Approximate values: calculated results with some random noise added.

In the case of the SrZrN₂(101̄4)/InNbO₄(111̄) heterointerface, the barrier height for holes going from SrZrN₂ to InNbO₄ from approximate r²SCAN+rVV10 with HSE06 band edges is about 2.5 eV.
The approximate r²SCAN+rVV10 with HSE06 band edges data give the barrier height for holes going from TiO₂ to CaO for I41/amd TiO2(112) on Fm-3m CaO(100) as -2.69 eV.
Note that the approximate HSE06 hybrid DFT bulk-to-interface segregation energy ΔE_seg (GaSb bulk reference) for Zn in place of Ga at the interface of InAs on GaSb(001) (1.33×10¹⁴ per cm²) is about -0.04 eV.
The approximate HSE06 hybrid DFT prediction for the segregation energy relative to bulk silicon of Be in place of Ge or Si at the interface of Si0.75Ge0.25 on Si(001) (1.69×10¹⁴ per cm²) (remark: the alloy is an ordered stand-in) is about -0.37 eV.
The predicted acceptor ionization energy (−1/0) for a Li_Zn center in monoclinic ZnGaInO₄ (P2/m, no. 10, ordered mixed crystal), using approximate HSE06 hybrid DFT, is about 0.5 eV.
